ML-r²SCAN predicts that Ni7Sn14Au4 (#46) has a C44 of 35.2 GPa.
ML-r2SCAN+rVV10 gives Ca2H25C19N5O10F4 (P-1) a C44 of 10.2 GPa.
ML-r²SCAN gives UVO2 (#62) a C44 of 85.4 GPa.
ML-r2SCAN+rVV10 gives C30H34N8O8 (#2) a C44 of 7.6 GPa.
ML-r²SCAN gives SrCo2Ge2 (I4/mmm) a C44 of 64.4 GPa.
ML-r²SCAN gives BaMnCoAs2 (#8) a C44 of 31.8 GPa.
ML-r²SCAN gives Sc3RuCu2Al3 (#189) a C44 of 60.5 GPa.
ML-r2SCAN+rVV10 gives CaGa2Sb2 (#194) a C44 of 30.8 GPa.
ML-r²SCAN gives Yb5Re2O12 (#12) a C44 of 72.8 GPa.
ML-r2SCAN+rVV10 gives PtBi2F8 (#2) a C44 of 31.6 GPa.
ML-r²SCAN gives Sr2Ta2Zn8Cu14Au5 (#69) a C44 of 40.6 GPa.
ML-r²SCAN predicts that SnV4O12 (C2) has a C44 of 22.6 GPa.